According to ML-r2SCAN, Ba2PuS2(IS4)2 [C2/m] has a density-of-states mass of conduction electrons of 12 m0.
According to ML-r²SCAN+rVV10, Ga3SbS6 [R3] has a density-of-states mass of conduction electrons of 1.3 m0.
At the ML-r2SCAN level, Mn2HfO7 [Pa-3] shows a density-of-states mass of conduction electrons of 5 m0.
At the ML-r²SCAN+rVV10 level, TlOsH2Cl8 [C2/m] shows a density-of-states mass of conduction electrons of 6 m0.
At the ML-r²SCAN+U level, Ca2CrTaO6 [Fm-3m] shows a density-of-states mass of conduction electrons of 1.4 m0.
According to ML-r2SCAN, Ca4PbTi3O12 [Im-3m] has a density-of-states mass of conduction electrons of 1.3 m0.
At the ML-r2SCAN level, Mg2HfSnO6 [R3] shows a density-of-states mass of conduction electrons of 0.5 m0.
According to ML-r2SCAN, Ag3Rh2PuS6 [C2/m] has a density-of-states mass of conduction electrons of 2.4 m0.